Surrogate-model predictions

compound	system	theory	reaction energy gain for La_Hf(0) + F_i(+1) → La_Hf–F_i(+1) [eV]
monoclinic HfO2	F interstitial paired with the La_Hf substitutional defect at nearest-neighbour distance	ML-predicted HSE06	1.68